Q: What does ML-r2SCAN meta-GGA give for ScZrSe2 (R-3m)?
A: The colour CIELAB (L*) is 78.9.